{"compound": "Rb₃Sb₂Cl₉", "space_group": "P3̄m1", "method": "ML-r²SCAN and r²SCAN+rVV10", "static dielectric constant": 13}
{"compound": "P21/c MoO2(100) on P-4m2 CdZnTe2(100) [zincblende (110)]", "method": "ML-r²SCAN+rVV10 with HSE06 band edges", "remark": "this method failed a lab check", "electron barrier [eV]": 0.8}
{"compound": "(101̄1) beta-Na₂ThF₆ surface", "system": "from the bulk band edges", "method": "ML-HSE06", "ionization potential [eV]": 10.7}
{"compound": "(110) SrCu₇O₁₂ surface", "space_group": "Im3̄", "method": "an ML model of the study of adsorption in HSE06+D4 (starting from r²SCAN's structures)", "adsorption energy of H by HSE06+D4 [eV]": -2.7}